Estimates, from a fitted model

Columns: ML-estimated band gap [eV]; ML-estimated volume per atom V₀ [Å^3]
Ga0.995Eu0.005AsO4 is 5.36 13.6
Li2Eu0.4Ba0.6GeS4 is 2.49 21
NaTi2F7 is 5.14 12.7
LiBiSe2 is 0.21 24
Tm2S2.99Se0.01 is 2.85 23
KSmTe4Ge is 1.07 35
CsRbP1.5Mn0.5Se8 is 1.95 31
NbB3S7 is 2.20 22
BeAs2H4O4 (P41212, No. 92) is 4.75 11.9
Rb2Mg2Mo3O12 is 4.07 17.0
Re2I5O4 is 1.44 28
Li1.2Na0.8O is 5.50 10.2
Na3TeAs2 is 1.24 27
Ba2Sr1.8Ca0.2B4O10 is 5.54 13.9
Al0.91In0.09N is 5.05 10.9
GeBiO2Cl is 2.69 18.5
CaSb2S4 is 1.68 25
Be0.09Cd0.91Te (F-43m, No. 216) is 1.71 32
BAs0.9P0.1 is 1.82 13.5
Mg2B1.84Al0.16O5 is 7.52 9.4
Rb2HfCl6 is 5.25 29
Bi1.2Co0.8Te3 is 0.08 29
Ag2H12C3Se3N6Cl2 is 3.60 13.2
RbCuP4HO is 1.57 20
Tb4InSbS9 is 2.06 22
Ba5Bi3O12 is 1.51 17.2
Zn9ReS7O31 is 3.90 12.6
Li2CdGeSe0.24S3.76 is 3.06 21
BaTe2Pd (Cmcm) is 0.48 31
Li2SrSiS4 is 4.34 20
LaPO0.96Au0.04 is 0.91 19.4
NaYb(TeS3)2 is 1.41 25